formula, space group, functional, bulk modulus [GPa]
YRuPdSi2, I-4m2, ML-r2SCAN, 158
CeThIn8Se16, "P2/m, monoclinic", ML-r2SCAN+rVV10, 40.0
BaVZn11, "C2/m, monoclinic", ML-r2SCAN, 72
Y4Mg4GeP7Pt8, P1, ML-r2SCAN, 128
Cs6K4Na5Y5H30, "P2_1, monoclinic", ML-r2SCAN, 19.5
Cd4Te3Se, "P-62m, hexagonal", ML-r2SCAN+rVV10, 44.3
CrNi5Cu2, "I4/mmm, tetragonal", ML-r2SCAN, 192
Zn4Pb3VO12, "Im-3m, cubic", ML-r2SCAN+U, 158
Cs4CuGaTe4, "P-42m, tetragonal", ML-r2SCAN+rVV10, 18.3
BaLa2Ni, "R-3m, rhombohedral", ML-LDA, 21.9
Y3Mg2RuNi2Zn, "Amm2, orthorhombic", ML-r2SCAN, 82
YAlSe3, Cmc21, ML-r2SCAN+rVV10, 28.5